In0.5Ga0.5As0.5625Sb0.4375/Al0.5Ga0.5As0.75Sb0.25 (substrate: InAs(001)) / ML-HSE06+SOC (remark: this method failed a lab check) / band offset CBM(Al0.5Ga0.5As0.75Sb0.25) − CBM(In0.5Ga0.5As0.5625Sb0.4375) 0.46 eV
Hf2Pd/SiGe (110) Schottky junction / ML-r2SCAN with HSE06 band edges (remark: this method failed a lab check) / barrier height ΦBn 0.53 eV
olivine-type CaMgGeO4 / ML-r2SCAN+rVV10 / shear elastic modulus 57 GPa
AlW2N5 (space group P321) / ML-HSEsol / estimated band gap 1.75 eV
Nd4Al6O15 (space group I41/acd) / ML-r2SCANh (remark: without LO-TO splitting) / highest optical phonon frequency at Γ 884 cm^-1
CaLa4Ti2Ge2Se15 (space group Cmc21) / ML-GGA-PBEsol / shear elastic modulus 24.3 GPa
Fe2CoRh (space group Fm-3m) / ML-r²SCAN / Drude plasma energy ħΩ_p 5.95 eV
a-Te70Sb30 / ML-r2SCAN+D3 (remark: a learned potential made the glass) / E_form 0.02 eV atom⁻¹
Y2Ag2Sb3(112) surface (space group Cmcm) / ML-r²SCAN / fluorine adsorption energy calculated with the r²SCAN functional -1.99 eV
Y3Pt on amorphous Al2O3 with 4.5 O/nm² between them / ML-r²SCAN (remark: a learned potential made the glass; this method failed a lab check) / effective workfunction Φ_eff 3.26 eV
RbTiSe2S (space group C2/c) / ML-r2SCAN and r2SCAN+rVV10 / high-frequency dielectric constant 6.71
HfBe4Sn3Ir6N2 (space group C2), Al incorporated on the Sn sublattice / ML-r2SCAN with HSE06 band edges (remark: further charges may be stable) / (0/-) charge transition level above the VBM 0.01 eV